compound; theory; remark; unrelaxed work of separation [J/m²]
a-HfSiO4 covered by crystalline HfNbN2; ML-r2SCAN; a learned potential made the glass; 0.7
a-Al2O3 covered by crystalline OsRu; ML-r2SCAN; a learned potential made the glass; 1.4
a-SiO2 covered by W3Ag; ML-r2SCAN; a learned potential made the glass; 0.8
a-HfSiO4 covered by CrRh; ML-r2SCAN; a learned potential made the glass; 1.3
a-ZrO2 covered by crystalline Hf3V; ML-r2SCAN; a learned potential made the glass; 4.7
a-Al2O3 covered by Zr3Ni, with 7 interfacial O atoms per nm²; ML-r2SCAN; a learned potential made the glass; 2.7
IrY on amorphous ZrO2; ML-r2SCAN; a learned potential made the glass; 3.6
a-HfO2 covered by W3Al, with 7 interfacial O atoms per nm²; ML-r2SCAN; a learned potential made the glass; 3.1
a-ZrO2 covered by crystalline CrMo; ML-r2SCAN; a learned potential made the glass; 2.9
a-HfSiO4 covered by crystalline MoZrN2; ML-r2SCAN; a learned potential made the glass; 1.6
a-SiO2 covered by crystalline PdZn; ML-r2SCAN; a learned potential made the glass; 0.2
a-HfSiO4 covered by AlW; ML-r2SCAN; a learned potential made the glass; 1.2
crystalline CoC on amorphous Al2O3; ML-r2SCAN; a learned potential made the glass; 1.1
a-ZrO2 covered by Sb, with 4.5 interfacial O atoms per nm²; ML-r2SCAN; a learned potential made the glass; 2.1
Ni3Co on amorphous ZrO2; ML-r2SCAN; a learned potential made the glass; 2.0
a-ZrO2 covered by BeSr; ML-r2SCAN; a learned potential made the glass; 3.0
a-HfO2 covered by crystalline Si3NbC4; ML-r2SCAN; a learned potential made the glass; 2.1
Ta3Rh on amorphous Al2O3; ML-r2SCAN; a learned potential made the glass; 2.8
a-HfO2 covered by crystalline PtMo; ML-r2SCAN; a learned potential made the glass; 2.8
InAg on amorphous HfSiO4 with 2 O/nm² between them; ML-r2SCAN; a learned potential made the glass; 1.1
crystalline VW on amorphous SiO2; ML-r2SCAN; a learned potential made the glass; 2.3
a-HfSiO4 covered by MnTa; ML-r2SCAN; a learned potential made the glass; 2.1
HfSi on amorphous SiO2; ML-r2SCAN; a learned potential made the glass; 1.4
a-HfO2 covered by crystalline AgPt, with 2 interfacial O atoms per nm²; ML-r2SCAN; a learned potential made the glass; 1.9
crystalline Lu3NbN4 on amorphous HfSiO4; ML-r2SCAN; a learned potential made the glass; 1.5
a-SiO2 covered by Al3Sb; ML-r2SCAN; a learned potential made the glass; 0.5
a-HfO2 covered by NbCa, with 2 interfacial O atoms per nm²; ML-r2SCAN; a learned potential made the glass; 3.1
a-HfO2 covered by Pt3Cd, with 2 interfacial O atoms per nm²; ML-r2SCAN; a learned potential made the glass; 2.2
a-HfO2 covered by Mg3Co; ML-r2SCAN; a learned potential made the glass; 1.8
a-Al2O3 covered by PtSc; ML-r2SCAN; a learned potential made the glass; 2.7
a-Al2O3 covered by Ta3Ir; ML-r2SCAN; a learned potential made the glass; 3.0
a-HfO2 covered by largely disordered IrY; ML-r2SCAN; a learned potential made the glass; 4.1